{"formula": "monolayer GaSe on CoSi2(111)", "xc": "ML-r²SCAN+rVV10", "unrelaxed work of separation [J/m²]": 0.32}
{"formula": "monolayer InSe on Ag(111)", "xc": "ML-r²SCAN+rVV10", "unrelaxed work of separation [J/m²]": 0.59}
{"formula": "monolayer MoSi2N4 on Ag(100)", "xc": "ML-r²SCAN+rVV10", "unrelaxed work of separation [J/m²]": 0.43}
{"formula": "monolayer Bi2Te3 on Cd(0001)", "xc": "ML-r²SCAN+rVV10", "unrelaxed work of separation [J/m²]": 0.47}
{"formula": "monolayer arsenene on Cr(110)", "xc": "ML-r²SCAN+rVV10", "unrelaxed work of separation [J/m²]": 2.08}
{"formula": "magnesium(0001) contact to monolayer bismuth selenide", "xc": "ML-r²SCAN+rVV10", "unrelaxed work of separation [J/m²]": 2.07}
{"formula": "palladium(100) contact to monolayer tin disulfide", "xc": "ML-r²SCAN+rVV10", "unrelaxed work of separation [J/m²]": 2.22}
{"formula": "nickel(100) contact to monolayer phosphorene", "xc": "ML-r²SCAN+rVV10", "unrelaxed work of separation [J/m²]": 4.22}
{"formula": "ruthenium(10-10) contact to monolayer platinum disulfide", "xc": "ML-r²SCAN+rVV10", "unrelaxed work of separation [J/m²]": 3.37}
{"formula": "silver(110) contact to monolayer platinum diselenide", "xc": "ML-r²SCAN+rVV10", "unrelaxed work of separation [J/m²]": 0.93}
{"formula": "monolayer SnSe on NbS2", "xc": "ML-r²SCAN+rVV10", "unrelaxed work of separation [J/m²]": 0.49}
{"formula": "zirconium(10-10) contact to monolayer hafnium diselenide", "xc": "ML-r²SCAN+rVV10", "unrelaxed work of separation [J/m²]": 2.16}
{"formula": "osmium(0001) contact to monolayer palladium diselenide", "xc": "ML-r²SCAN+rVV10", "unrelaxed work of separation [J/m²]": 3.63}
{"formula": "palladium(111) contact to monolayer WSi2N4", "xc": "ML-r²SCAN+rVV10", "unrelaxed work of separation [J/m²]": 0.62}
{"formula": "antimony(0001) contact to monolayer germanium monosulfide", "xc": "ML-r²SCAN+rVV10", "unrelaxed work of separation [J/m²]": 0.32}
{"formula": "zinc(10-10) contact to monolayer WSSe (Se side down)", "xc": "ML-r²SCAN+rVV10", "unrelaxed work of separation [J/m²]": 0.40}